Learned estimates of DFT results for materials that may not exist.

Formula, Space group, Theory, Elastic stiffness constant C66 [GPa]
Ba₂AgSn₇, P4̄m2, ML-r²SCAN, 12